These calculated values have been blurred a little, so none is exact

- rutile GeO2, complex of F occupying one O site and an interstitial H atom at nearest-neighbour separation: approximate HSE06 Fermi-level-dependent binding energy at the conduction band's bottom -0.31 eV
- monoclinic HfO2, C replacing an O atom paired with Ca at a Hf site: approximate HSE06 association energy for C_O(+4) + Ca_Hf(-2) → C_O–Ca_Hf(+2) 2.62 eV
- wurtzite AlN, N_i interstitial beside zirconium replacing an aluminum atom: approximate HSE06 complex binding energy, Zr_Al(+1) + N_i(0) → Zr_Al–N_i(+1) 0.81 eV
- wurtzite GaN [P63mc], Ca_Ga-Mg_Ga complex: approximate HSE06 binding energy of the -2 complex -0.82 eV
- wurtzite BeO [P63mc], vacancy left by a missing Be atom next to one Li atom in place of a host Be atom: approximate HSE06 (remark: Li_Be–v_Be(+2) can rearrange into a lower defect; the host may rearrange around Li_Be–v_Be(+2); Li_Be–v_Be can rearrange into a lower defect) binding energy of the pair in charge state +2 0.37 eV
- zinc-blende ZnS [F-43m], Na_Zn-V_Zn complex: approximate HSE06 (remark: the host may rearrange around Na_Zn–v_Zn(0); Na_Zn–v_Zn can rearrange into a lower defect) CBM-referenced depth of ε(0/-1) 2.64 eV
- cubic GaAs, nearest-neighbour configuration of the Mg_Ga substitutional defect and one Mg atom in place of a host Ga atom: approximate HSE06 complex binding energy with E_F at the conduction band's bottom -0.36 eV
- α-Al2O3, Zr on the Al site beside a Ti atom occupying an Al site: approximate HSE06 binding energy of the +1 complex 0.26 eV
- 4H-SiC, Ge on Si's site next to O on C's site: approximate HSE06 thermodynamic charge transition level (+2/+1) from the valence band 1.88 eV
- Pt, substitutional Mn on the Pt sublattice diffusing with a Pt vacancy, fcc: approximate r2SCAN (remark: In r2SCAN the guest polarises the host, so that the supercell has 16 Bohr magnetons at the lowest form, and 8 at the saddle) migration energy (in all three dimensions) 1.3 eV
- fcc Au, Pt on the Au site paired with a Au vacancy: approximate r2SCAN long-range migration barrier (in all three dimensions) 1.03 eV
- bixbyite Y2O3, Ge_Y-N_O pair: approximate HSE06 (remark: some electrons of Ge_Y–N_O(-3) may be the host's own) CBM-referenced depth of ε(-2/-3) 0.28 eV
- alpha-quartz SiO2, 1NN complex of substitutional Mg on the Si site with F at a site normally held by O: approximate HSE06 thermodynamic 0/-1 level above the valence band 1.88 eV
- MoS2, diffusing Zr interstitials in charge state 0, bulk 2H: approximate r2SCAN (remark: In r2SCAN a form with the displaced host atom further from the guest, or the host further rearranged, lies up to 0.3 eV below the lowest compact form) migration barrier (within the (0 0 1) plane) 0.84 eV
- ZnTe [F-43m], Li_Zn–V_Zn complex carrying total charge -3, zinc-blende: approximate r2SCAN (remark: The guest and the vacancy have formal charges of one sign, so they may repel, and be kept together only by the definition) migration barrier (in all three dimensions) 0.88 eV
- InGaZnO4 [P2/m], nearest-neighbor pair of Zn in place of one Ga atom and a N_O substitution, an ordered alloy: approximate HSE06 (remark: the host may rearrange around N_O–Zn_Ga(+4); N_O–Zn_Ga(+4) may not be converged; N_O–Zn_Ga(+3) may not be converged) ε(+4/+3) referenced to the valence band edge 0.69 eV
- hexagonal La2O3, H interstitial next to an extra, interstitial H atom: approximate HSE06 binding energy of the -2 complex -0.22 eV
- B1 MgO, B_Mg-Sc_Mg pair: approximate HSE06 binding energy (attraction positive) for B_Mg(0) + Sc_Mg(+1) → B_Mg–Sc_Mg(+1) 0.54 eV
- Si [Fd-3m], Sb migration by the vacancy mechanism, diamond-cubic, on Si's site, paired with a vacancy of Si, charge +1: approximate r2SCAN migration barrier (in all three dimensions) 1.25 eV
- β-Ga2O3, Be_Ga-Be_Ga complex: approximate HSE06 energy of the -1/-2 transition above the valence band top 1.72 eV
- β-Si3N4 [P63/m], complex of a single O atom replacing N and C substituting for Si at nearest-neighbour separation: approximate HSE06 (remark: the host may rearrange around O_N(0)) binding energy (positive if they attract) (C_Si(0) + O_N(0) → C_Si–O_N(0)) 2.84 eV
- TiO2 [I41/amd], mobile interstitial N carrying total charge -1, anatase: approximate r2SCAN migration barrier (within the (0 0 1) plane) 1.93 eV
- cuprite Cu2O, 1NN complex of an interstitial H atom with substitutional N on the O site: approximate HSE06 charge-neutral pair binding energy 1.42 eV
- GaP [F-43m], vacancy-mediated Zn_Ga (V_Ga partner), q = -4, zinc-blende: approximate r2SCAN (remark: The guest and the vacancy have formal charges of one sign, so they may repel, and be kept together only by the definition) kinetic barrier to long-range diffusion (in all three dimensions) 1.92 eV
- HfZrO4 [Pc], Al on Zr's site next to Ta on Hf's site, an ordered alloy: approximate HSE06 (remark: some electrons of Al_Zr–Ta_Hf(-5) may be the host's own; Al_Zr–Ta_Hf(-5) may not be converged; some electrons of Ta_Hf(-4) may be the host's own) charge-conserving binding energy for Al_Zr(-1) + Ta_Hf(-4) → Al_Zr–Ta_Hf(-5) -0.07 eV
- ZrSiO4 [I41/amd], 1NN complex of substitutional P on the Si site with substitutional La on the Zr site: approximate HSE06 complex binding energy with E_F at the valence band's top 0 eV
- baddeleyite (ZrO2), Cl on the O site next to Si in place of one Zr atom: approximate HSE06 fixed-charge binding energy (q = +1) 1.14 eV
- zinc-blende ZnSe, Cl on the Se site next to an extra, interstitial H atom: approximate HSE06 (remark: Cl_Se–H_i(+2) is lower with its parts further apart) binding energy (positive if they attract) (Cl_Se(+1) + H_i(+1) → Cl_Se–H_i(+2)) -0.33 eV
- orthorhombic YF3, +2 state of Pt on interstitial sites: approximate r2SCAN hopping barrier for long-range diffusion (along [0 1 0]) 1.42 eV
- diamond, nearest-neighbor pair of a carbon atom at an interstitial site and tin on the carbon site: approximate HSE06 (remark: Sn_C–C_i(+1) may not be converged; Sn_C–C_i(0) may not be converged) ε(+1/0) above the valence band maximum 0.88 eV